compound  symmetry  method  estimated bandgap [eV]
RbPb₄(AsO₄)₃  P6₃, No. 173  ML-G0W0 with spin-orbit coupling  5.2